Estimated by a model fitted to DFT

3C-SiC in F-43m, In_C-O_i complex
functional: surrogate HSE06
binding energy (attraction positive) for In_C(+2) + O_i(0) → In_C–O_i(+2): 0.98 eV

bulk hexagonal BN, I occupying one N site and Ca substituting for B on neighbouring sites
functional: ML-estimated HSE06
binding energy (positive if they attract) (Ca_B(0) + I_N(+2) → Ca_B–I_N(+2)): 2.22 eV

zinc-blende InP, nearest-neighbor pair of a F atom at an interstitial site and Be substituting for In
functional: surrogate HSE06
defect-pair binding energy for Be_In(-1) + F_i(0) → Be_In–F_i(-1): 0.41 eV

HfO2 in Pca21, complex of substitutional molybdenum on the hafnium sublattice and silicon in place of one hafnium atom
functional: ML-estimated HSE06
binding energy (positive if they attract) (Mo_Hf(-1) + Si_Hf(0) → Mo_Hf–Si_Hf(-1)): 0.14 eV

alpha-quartz SiO2 in P3221, complex of Y at a Si site and a vacant Si site
functional: estimated HSE06
equilibrium binding energy at the conduction band's bottom: -0.88 eV

ceria (CeO2), C on Ce's site next to Si on O's site
functional: ML-predicted HSE06
binding energy (positive if they attract) (C_Ce(0) + Si_O(-2) → C_Ce–Si_O(-2)): 3.31 eV

2H-WS2 in P63/mmc, Ti on W's site next to interstitial Be
functional: ML-HSE06
pair binding energy for a Fermi level at mid-gap: 2.26 eV

2H-WSe2, Ge_W-O_Se pair
functional: surrogate HSE06
energy gain upon Ge_W(-1) + O_Se(0) → Ge_W–O_Se(-1): 0.12 eV

β-Ga2O3 in C2/m, nearest-neighbour configuration of one Li atom in an interstitial position and F at a site normally held by O
functional: surrogate HSE06
binding energy (positive if they attract) (F_O(+1) + Li_i(+1) → F_O–Li_i(+2)): -0.39 eV

germanium, complex of one B atom in place of a host Ge atom and a single Zn atom replacing Ge at nearest-neighbour separation
functional: estimated HSE06
equilibrium binding energy at mid-gap: -0.6 eV

bixbyite In2O3 in Ia-3, Be on In's site next to Ta on In's site
functional: estimated HSE06
binding energy for all-neutral constituents: 2.48 eV

CuAu-I ordered InGaAs2 in P-4m2, substitutional Si on the As site immediately neighbouring substitutional P on the In site, an ordered alloy
functional: ML-estimated HSE06
binding energy evaluated at the conduction band's bottom: 0.83 eV